These calculated values have been blurred a little, so none is exact

formula & space group & case & functional & remark & result \\
\hline
rhombohedral LaAlO3 & R-3c & Hf on Al's site next to N on O's site & approximate HSE & - & binding energy (energy cost of separating the pair) for (Hf$_\text{Al}$-N$_\text{O}$)$^{••}$ from Hf$_\text{Al}^{•}$ + N$_\text{O}^{•}$ -0.02 eV \\
zinc-blende SiGe & No. 216 & B-B pair (B$_\text{Ge}$–B$_\text{Ge}$), modeled as an ordered alloy & approximate HSE & - & binding energy (energy cost of separating the pair) for Fermi level in the middle of the gap -0.04 eV \\
C & Fd-3m & N on C's site next to Sn on C's site & approximate HSE & - & binding energy (energy cost of separating the pair) for Fermi level at the conduction band minimum 2.15 eV \\
zinc-blende ZnSe & F-43m & vacancy of Se next to a vacancy of Zn & approximate HSE & - & binding energy (energy cost of separating the pair) for neutral pair from neutral constituents 3.43 eV \\
monoclinic HfO$_{2}$ & No. 14 & S-Lu pair (S$_\text{O}$–Lu$_\text{Hf}$) & approximate HSE & a level of Lu_Hf–S_O may be missing & binding energy (energy cost of separating the pair) for (Lu$_\text{Hf}$-S$_\text{O}$)′ from Lu$_\text{Hf}$′ + S$_\text{O}^{×}$ -0.09 eV \\
wurtzite AlN & P63mc & Ge on Al's site next to Ti on Al's site & approximate HSE & - & binding energy (energy cost of separating the pair) for neutral pair from neutral constituents 0.39 eV \\
CuAu-type GaInAs$_{2}$ & - & Si-Si pair (Si$_\text{Ga}$–Si$_\text{Ga}$), modeled as an ordered alloy & approximate HSE & Si_Ga–Si_Ga(+2) can rearrange into a lower defect & binding energy (energy cost of separating the pair) for Fermi level at the conduction band minimum -0.05 eV \\
monoclinic ZrO2 & P21/c & N on O's site next to N on O's site & approximate HSE & - & binding energy (energy cost of separating the pair) for (N$_\text{O}$-N$_\text{O}$)$^{••}$ from N$_\text{O}^{•}$ + N$_\text{O}^{•}$ 3.21 eV \\
monoclinic Ga$_{2}$O$_{3}$ & - & Mg-Cl pair (Mg$_\text{Ga}$–Cl$_\text{O}$) & approximate HSE & - & binding energy (energy cost of separating the pair) for Fermi level at the host's own trapped hole's level 0.07 eV \\
wurtzite BeO & No. 186 & vacancy-vacancy pair (V$_\text{Be}$–V$_\text{Be}$) & approximate HSE & v_Be–v_Be(+1) can rearrange into a lower defect; the host may rearrange around v_Be–v_Be(+1); v_Be–v_Be can rearrange into a lower defect & binding energy (energy cost of separating the pair) for (V$_\text{Be}$-V$_\text{Be}$)$^{•}$ from V$_\text{Be}^{×}$ + V$_\text{Be}^{•}$ 0.3 eV \\
HfZrO4 & Pc & C on O's site next to a vacancy of O, an ordered alloy & approximate HSE & the host may rearrange around C_O–v_O(+6); C_O–v_O(+6) may not be converged; the host may rearrange around C_O(+4) & binding energy (energy cost of separating the pair) for (C$_\text{O}$-V$_\text{O}$)$^{••••••}$ from C$_\text{O}^{••••}$ + V$_\text{O}^{••}$ -0.73 eV \\
cubic Sc$_{2}$O$_{3}$ & - & Zr-Si pair (Zr$_\text{Sc}$–Si$_\text{Sc}$) & approximate HSE & - & binding energy (energy cost of separating the pair) for (Si$_\text{Sc}$-Zr$_\text{Sc}$)$^{×}$ from Si$_\text{Sc}$′ + Zr$_\text{Sc}^{•}$ 0.44 eV \\
zinc-blende ZnS & - & Na-Ag pair (Na$_\text{Zn}$–Ag$_\text{Zn}$) & approximate HSE & - & binding energy (energy cost of separating the pair) for neutral pair from neutral constituents 1.34 eV \\
diamond cubic Si & No. 227 & Sb-Al pair (Sb$_\text{Si}$–Al$_\text{Si}$) & approximate HSE & - & binding energy (energy cost of separating the pair) for (Al$_\text{Si}$-Sb$_\text{Si}$)$^{×}$ from Al$_\text{Si}$′ + Sb$_\text{Si}^{•}$ 0.96 eV \\
anatase TiO2 & I41/amd & Mg on Ti's site next to a vacancy of O & approximate HSE & Mg_Ti–v_O(+2) is lower with its parts further apart; the host may rearrange around Mg_Ti–v_O(+2) & binding energy (energy cost of separating the pair) for (Mg$_\text{Ti}$-V$_\text{O}$)$^{••}$ from Mg$_\text{Ti}^{×}$ + V$_\text{O}^{••}$ -0.15 eV \\
zinc-blende GaAs & - & Li-Cu pair (Li$_\text{i}$–Cu$_\text{Ga}$) & approximate HSE & - & binding energy (energy cost of separating the pair) for neutral pair from neutral constituents 1.76 eV \\
alpha-Al$_{2}$O$_{3}$ & - & vacancy-Cl pair (V$_\text{Al}$–Cl$_\text{O}$) & approximate HSE & Cl_O–v_Al can rearrange into a lower defect; v_Al can rearrange into a lower defect & binding energy (energy cost of separating the pair) for (Cl$_\text{O}$-V$_\text{Al}$)$^{×}$ from Cl$_\text{O}^{•}$ + V$_\text{Al}$′ 2.95 eV \\
hexagonal La$_{2}$O$_{3}$ & No. 164 & H-Al pair (H$_\text{i}$–Al$_\text{La}$) & approximate HSE & - & binding energy (energy cost of separating the pair) for (Al$_\text{La}$-H$_\text{i}$)$^{•}$ from Al$_\text{La}^{×}$ + H$_\text{i}^{•}$ 0.82 eV \\
β-SiC & - & B-B pair (B$_\text{Si}$–B$_\text{C}$) & approximate HSE & - & binding energy (energy cost of separating the pair) for (B$_\text{C}$-B$_\text{Si}$)$^{×}$ from B$_\text{C}^{×}$ + B$_\text{Si}^{×}$ 1.63 eV \\
quartz (SiO$_{2}$) & No. 154 & Na-Al pair (Na$_\text{i}$–Al$_\text{Si}$) & approximate HSE & - & binding energy (energy cost of separating the pair) for neutral pair from neutral constituents 7.23 eV \\
BN & No. 216 & Si-Mg pair (Si$_\text{B}$–Mg$_\text{B}$) & approximate HSE & - & binding energy (energy cost of separating the pair) for (Mg$_\text{B}$-Si$_\text{B}$)$^{•}$ from Mg$_\text{B}^{×}$ + Si$_\text{B}^{•}$ 0.75 eV \\
ZrSiO4 & I41/amd & La on Zr's site next to P on Si's site & approximate HSE & some electrons of P_Si(-3) may be the host's own & binding energy (energy cost of separating the pair) for Fermi level at the host's own trapped electron's level -0.13 eV \\
zinc-blende InP & No. 216 & Zn-N pair (Zn$_\text{In}$–N$_\text{P}$) & approximate HSE & - & binding energy (energy cost of separating the pair) for (N$_\text{P}$-Zn$_\text{In}$)′ from N$_\text{P}^{×}$ + Zn$_\text{In}$′ 0.01 eV \\
wurtzite GaN & - & Ga-B pair (Ga$_\text{i}$–B$_\text{Ga}$) & approximate HSE & - & binding energy (energy cost of separating the pair) for (B$_\text{Ga}$-Ga$_\text{i}$)$^{•}$ from B$_\text{Ga}^{×}$ + Ga$_\text{i}^{•}$ 3.63 eV \\
rutile SnO2 & P42/mnm & vacancy of Sn next to interstitial H & approximate HSE & v_Sn–H_i(+1) can rearrange into a lower defect; the host may rearrange around v_Sn–H_i(+1); v_Sn–H_i can rearrange into a lower defect; v_Sn(0) can rearrange into a lower defect; the host may rearrange around v_Sn(0); v_Sn can rearrange into a lower defect & binding energy (energy cost of separating the pair) for (V$_\text{Sn}$-H$_\text{i}$)$^{•}$ from V$_\text{Sn}^{×}$ + H$_\text{i}^{•}$ 1.34 eV \\
diamond-cubic Ge & No. 227 & vacancy-As pair (V$_\text{Ge}$–As$_\text{Ge}$) & approximate HSE & - & binding energy (energy cost of separating the pair) for neutral pair from neutral constituents 1.86 eV \\
2H-WSe$_{2}$ & - & vacancy-vacancy pair (V$_\text{W}$–V$_\text{Se}$) & approximate HSE & the host may rearrange around v_Se–v_W(-2) & binding energy (energy cost of separating the pair) for (V$_\text{Se}$-V$_\text{W}$)′′ from V$_\text{Se}^{×}$ + V$_\text{W}$′′ 1.83 eV \\
2H-MoS$_{2}$ & - & Se-Cl pair (Se$_\text{S}$–Cl$_\text{S}$) & approximate HSE & Cl_S–Se_S(0) has its parts in two layers & binding energy (energy cost of separating the pair) for (Cl$_\text{S}$-Se$_\text{S}$)$^{×}$ from Cl$_\text{S}^{×}$ + Se$_\text{S}^{×}$ -0.07 eV \\
hafnon (HfSiO$_{4}$) & - & vacancy-Al pair (V$_\text{O}$–Al$_\text{Si}$) & approximate HSE & - & binding energy (energy cost of separating the pair) for Fermi level in the middle of the gap 0.65 eV \\
wurtzite ZnO & No. 186 & Li-Mg pair (Li$_\text{i}$–Mg$_\text{Zn}$) & approximate HSE & - & binding energy (energy cost of separating the pair) for (Mg$_\text{Zn}$-Li$_\text{i}$)$^{•}$ from Mg$_\text{Zn}^{×}$ + Li$_\text{i}^{•}$ 0.19 eV \\
sinoite (Si$_{2}$N$_{2}$O) & - & H-vacancy pair (H$_\text{i}$–V$_\text{O}$) & approximate HSE & the atom fills the vacancy & binding energy (energy cost of separating the pair) for (V$_\text{O}$-H$_\text{i}$)$^{•}$ from V$_\text{O}^{×}$ + H$_\text{i}^{•}$ 0.53 eV \\
bixbyite In$_{2}$O$_{3}$ & No. 206 & Ge-Al pair (Ge$_\text{In}$–Al$_\text{In}$) & approximate HSE & - & binding energy (energy cost of separating the pair) for (Al$_\text{In}$-Ge$_\text{In}$)$^{•}$ from Al$_\text{In}^{×}$ + Ge$_\text{In}^{•}$ -0.19 eV \\